1. face-centered cubic Au (111) on a rhombohedral KErS2 (0001) substrate, lattice match 2: ML-r2SCAN+rVV10 with HSE06 band edges (remark: this method failed a lab check; 4f levels left out) electron Schottky barrier 3.0 eV